Neural-network predictions for real and hypothetical materials:

the junction between β-(Al$_x$Ga$_{1-x}$)$_2$O$_3$ (x = 0.625) and β-(In$_x$Ga$_{1-x}$)$_2$O$_3$ (x = 0.125) on a (010) β-Al$_{0.25}$Lu$_{1.75}$O$_3$ substrate was studied in an ML model of a dielectric-dependent hybrid + SOC (remark: this method failed a lab check), where its CBO (β-In$_{0.25}$Ga$_{1.75}$O$_3$ − β-Al$_{1.25}$Ga$_{0.75}$O$_3$) equals -1.41 eV.
Within an ML model of a dielectric-dependent hybrid + SOC, the junction between β-Al$_{1.25}$In$_{0.25}$Ga$_{0.5}$O$_3$ and β-Al$_{0.5}$In$_{0.25}$Ga$_{1.25}$O$_3$ on a ($\bar{2}$01) β-Al$_{1.5}$Ga$_{0.5}$O$_3$ substrate (remark: this method failed a lab check) is found to have a CBO (β-Al$_{0.5}$In$_{0.25}$Ga$_{1.25}$O$_3$ − β-Al$_{1.25}$In$_{0.25}$Ga$_{0.5}$O$_3$) of -0.51 eV.
the junction between β-Al$_{1.25}$In$_{0.25}$Ga$_{0.5}$O$_3$ and β-AlIn$_x$Ga$_{1-x}$O$_3$ (x = 0.25) on a (010) β-Al$_{0.25}$Ga$_{1.75}$O$_3$ substrate was studied in an ML model of a dielectric-dependent hybrid + SOC (remark: this method failed a lab check), where its CBO (β-AlIn$_{0.25}$Ga$_{0.75}$O$_3$ − β-Al$_{1.25}$In$_{0.25}$Ga$_{0.5}$O$_3$) equals -0.14 eV.
the junction between β-Ga$_2$O$_3$ and β-(Al$_x$Ga$_{1-x}$)$_2$O$_3$ (x = 0.75) on a (010) β-Ga$_2$O$_3$ substrate was studied in an ML model of a dielectric-dependent hybrid + SOC (remark: this method failed a lab check), where its CBO (β-Al$_{1.5}$Ga$_{0.5}$O$_3$ − β-Ga$_2$O$_3$) equals 1.46 eV.
Within an ML model of a dielectric-dependent hybrid + SOC, the junction between BaZr$_x$Ge$_{1-x}$O$_3$ (x = 0.25) and LaAl$_x$Y$_{1-x}$O$_3$ (x = 0.5) on a (001) PbTiO$_3$ substrate (remark: this method failed a lab check) is found to have a CBO (LaAl$_{0.5}$Y$_{0.5}$O$_3$ − BaZr$_{0.25}$Ge$_{0.75}$O$_3$) of 2.93 eV.
the junction between KTaO$_3$ and LaScO$_3$ on a (001) AgTaO$_3$ substrate was studied in an ML model of a dielectric-dependent hybrid + SOC (remark: this method failed a lab check), where its CBO (LaScO$_3$ − KTaO$_3$) equals 2.67 eV.
BiAl0.5Lu0.5O3/LaScO3 on Ba0.5Sr0.5TiO3(001) was studied in an ML model of a dielectric-dependent hybrid + SOC (remark: this method failed a lab check), where its CBO (LaScO$_3$ − BiAl$_{0.5}$Lu$_{0.5}$O$_3$) equals 2.20 eV.
Within an ML model of a dielectric-dependent hybrid + SOC, the junction between β-(Al$_x$Ga$_{1-x}$)$_2$O$_3$ (x = 0.75) and β-(Al$_x$In$_{1-x}$)$_2$O$_3$ (x = 0.75) on a ($\bar{2}$01) β-Al$_{0.25}$Ga$_{1.75}$O$_3$ substrate (remark: this method failed a lab check) is found to have a CBO (β-Al$_{1.5}$In$_{0.5}$O$_3$ − β-Al$_{1.5}$Ga$_{0.5}$O$_3$) of -0.27 eV.
the junction between SrSn$_x$Ge$_{1-x}$O$_3$ (x = 0.75) and Sr$_x$Pb$_{1-x}$TiO$_3$ (x = 0.5) on a (001) Ba$_{0.5}$Sr$_{0.5}$TiO$_3$ substrate was studied in an ML model of a dielectric-dependent hybrid + SOC (remark: this method failed a lab check), where its CBO (Sr$_{0.5}$Pb$_{0.5}$TiO$_3$ − SrSn$_{0.75}$Ge$_{0.25}$O$_3$) equals 0.10 eV.
the junction between PbTiO$_3$ and La$_x$Bi$_{1-x}$GaO$_3$ (x = 0.5) on a (001) Sr$_{0.5}$Pb$_{0.5}$TiO$_3$ substrate was studied in an ML model of a dielectric-dependent hybrid + SOC (remark: this method failed a lab check), where its CBO (La$_{0.5}$Bi$_{0.5}$GaO$_3$ − PbTiO$_3$) equals 1.28 eV.
Within an ML model of a dielectric-dependent hybrid + SOC, the junction between β-Al$_x$In$_{1-x}$GaO$_3$ (x = 0.75) and β-(Al$_x$Ga$_{1-x}$)$_2$O$_3$ (x = 0.25) on a (010) β-Ga$_2$O$_3$ substrate (remark: this method failed a lab check) is found to have a CBO (β-Al$_{0.5}$Ga$_{1.5}$O$_3$ − β-Al$_{0.75}$In$_{0.25}$GaO$_3$) of -0.04 eV.
the junction between β-Al$_{0.25}$In$_{0.5}$Ga$_{1.25}$O$_3$ and β-(In$_x$Ga$_{1-x}$)$_2$O$_3$ (x = 0.125) on a (010) β-AlGaO$_3$ substrate was studied in an ML model of a dielectric-dependent hybrid + SOC (remark: this method failed a lab check), where its CBO (β-In$_{0.25}$Ga$_{1.75}$O$_3$ − β-Al$_{0.25}$In$_{0.5}$Ga$_{1.25}$O$_3$) equals 0.11 eV.